{"compound": "Sr2Pd2O", "space_group": "No. 15", "method": "ML-DFT (r2SCAN)", "Drude plasma energy ħΩ_p [eV]": 1.60}